Predictions of a model fitted to DFT (not simulated directly).

NiPtB2O6 (R-3) was studied in ML-r2SCAN+U (remark: without LO-TO splitting), where its highest Γ-point phonon frequency equals 1271 1/cm.
Fe2SiHO5 (P-1) was studied in ML-r2SCAN+U (remark: without LO-TO splitting), where its highest Γ-point phonon frequency equals 3053 1/cm.